Estimated by a model fitted to DFT

formula, symmetry, case, theory, remark, result
3C-carborundum, -, Te_{C}–O_{i} center, surrogate HSE06, shallow levels aren't counted, (+1/+2) CTL above the VBM 2.22 eV
bromellite (beryllium monoxide), -, Li_{Be}–Ni_{Be} center, ML-predicted HSE06, shallow levels aren't counted, (-1/0) CTL above the VBM 2.1 eV
h-boron nitride, "P63/mmc, No. 194", Ba_{B}–Si_{B} center, ML-predicted HSE06, shallow levels aren't counted, (-1/0) CTL above the VBM 4.16 eV
wurtzite AlN, P63mc, As on N's site next to Te on N's site, surrogate HSE06, shallow levels aren't counted, (+3/+4) CTL above the VBM 0.02 eV
anatase titanium(IV) oxide, -, Sc_{Ti}–Cl_{i} center, ML-HSE06, shallow levels aren't counted, (-1/0) CTL above the VBM 2.79 eV
ZrSiO4, I41/amd, In on Si's site next to Sc on Zr's site, surrogate HSE06, shallow levels aren't counted, (-2/-1) CTL above the VBM 1.22 eV
m-zirconium(IV) oxide, -, C_{O}–Lu_{Zr} center, estimated HSE06, shallow levels aren't counted, (-3/0) CTL above the VBM 3.34 eV
ZB indium monophosphide, -, As_{In}–Sn_{In} center, surrogate HSE06, shallow levels aren't counted, (+2/+3) CTL above the VBM 0.31 eV
monoclinic HfO2, P21/c, In on Hf's site next to a vacancy of Hf, ML-predicted HSE06, shallow levels aren't counted, (-5/-3) CTL above the VBM 2.44 eV
c-diindium trioxide, -, Mn_{In}–N_{O} center, surrogate HSE06, shallow levels aren't counted, (+1/+2) CTL above the VBM 1.75 eV
β-trisilicon tetranitride, "P63/m, No. 176", Te_{N}–O_{i} center, estimated HSE06, shallow levels aren't counted, (+2/+3) CTL above the VBM 0.14 eV
θ-aluminum(III) oxide, "C2/m, No. 12", As_{O}–Cr_{i} center, ML-estimated HSE06, shallow levels aren't counted, (+4/+5) CTL above the VBM 0.24 eV
diamond cubic elemental silicon, -, B_{Si}–S_{Si} center, ML-HSE06, shallow levels aren't counted, (0/+1) CTL above the VBM 0.84 eV
ordered Hf0.5Zr0.5O2, "Pc, No. 7", "La_{Zr}–W_{Zr} center, ordered arrangement of the alloy atoms", ML-HSE06, shallow levels aren't counted, (-5/-4) CTL above the VBM 5.47 eV
carbon, "Fd-3m, No. 227", N_{C}–Be_{i} center, ML-estimated HSE06, shallow levels aren't counted, (+1/+2) CTL above the VBM 0.36 eV
α-quartz SiO2, P3221, Zn on Si's site next to Zn on Si's site, ML-HSE06, shallow levels aren't counted, (-1/0) CTL above the VBM 2.07 eV
alpha-germanium, -, Hf_{Ge}–Mn_{i} center, ML-HSE06, shallow levels aren't counted, (+1/+2) CTL above the VBM 0.25 eV
cubic yttrium sesquioxide, -, Li_{Y}–P_{O} center, ML-predicted HSE06, shallow levels aren't counted, (-1/+1) CTL above the VBM 3.23 eV
wurtzite gallium mononitride, "P63mc, No. 186", Ta_{Ga}–Fe_{i} center, ML-predicted HSE06, shallow levels aren't counted, (+1/+2) CTL above the VBM 2.32 eV
HfSiO4, I41/amd, F on O's site next to Sn on Si's site, estimated HSE06, shallow levels aren't counted, (-3/-1) CTL above the VBM 6.46 eV
magnesium monoxide, "Fm-3m, No. 225", As_{O}–Ga_{Mg} center, ML-predicted HSE06, shallow levels aren't counted, (+3/+4) CTL above the VBM 0.63 eV
β-Ga2O3, C2/m, interstitial Fe next to interstitial H, ML-predicted HSE06, shallow levels aren't counted, (+1/+2) CTL above the VBM 3.16 eV
α-calcium difluoride, -, C_{F}–O_{F} center, ML-predicted HSE06, shallow levels aren't counted, (-1/0) CTL above the VBM 6.02 eV
zinc-blende AlAs, F-43m, Be on Al's site next to Nb on Al's site, surrogate HSE06, shallow levels aren't counted, (-1/0) CTL above the VBM 1.47 eV
cassiterite (tin(IV) oxide), -, Sb_{Sn}–Mn_{i} center, ML-predicted HSE06, shallow levels aren't counted, (+3/+4) CTL above the VBM 0.86 eV
tetragonal germanium(IV) oxide, -, Cu_{Ge}–Sn_{Ge} center, ML-predicted HSE06, shallow levels aren't counted, (0/+1) CTL above the VBM 0.17 eV
A-lanthanum sesquioxide, -, Y_{La}–C_{i} center, ML-HSE06, shallow levels aren't counted, (-2/0) CTL above the VBM 3.64 eV
CuAu-type In0.5Ga0.5As, -, "Hf_{In}–N_{As} center, ordered arrangement of the alloy atoms", ML-estimated HSE06, shallow levels aren't counted, (-1/+1) CTL above the VBM 0.6 eV